β-Al0.75Ga1.25O3/β-AlGaO3 on β-Al0.25Ga1.75O3(010) | an ML model of a dielectric-dependent hybrid with spin–orbit coupling (remark: this method failed a lab check) | hole barrier from the first layer into the second 0.03 eV
La0.5Y0.5Al0.5Sc0.5O3/NaTaO3 heterojunction on a (001) SrTiO3 substrate | an ML model of a dielectric-dependent hybrid with spin–orbit coupling (remark: this method failed a lab check) | hole barrier from the first layer into the second 0.16 eV